Predictions of a model fitted to DFT (not simulated directly)

a-Al₀.₅Si₀.₅O₀.₃₉N₀.₉₁/Si gate stack; ML-r2SCAN with hybrid band edges (remark: a learned potential made the glass; this method failed a lab check); conduction band offset (Al₀.₅Si₀.₅O₀.₃₉N₀.₉₁ minus Si): 1.5 eV
Tl(0001) on MgTiO3(10−14) (ilmenite structure); ML-r2SCAN+rVV10 (remark: this method failed a lab check); work of interfacial separation per unit area: 0.5 J/m^2
ScO(OH) [No. 11], (001) face, from the bulk band edges; ML-DFT-HSE06; E_vac − E_VBM: 5.8 eV
P-3m1 Ta₂C(10-10) deposited on Pnma GeS(100); ML-r2SCAN+rVV10 with HSE06 band edges (remark: this method failed a lab check); Φ_Bn: 0.6 eV
C₄H₈Br₂O₂Hg [No. 14]; ML-r2SCAN+rVV10; B_0: 14 GPa
Ca2BeV3C3O18 [P-1]; ML-DFT-r2SCAN; electron effective mass m*: 17 m_e
CsBaScMoO6 [P63mc]; ML-DFT-r2SCAN; B_0: 81 GPa
amorphous Zr82La18 oxynitride with 20% N; ML-r2SCAN with HSE06's shift (remark: a learned potential made the glass; this method failed a lab check); estimated optical band gap (Tauc): 3.6 eV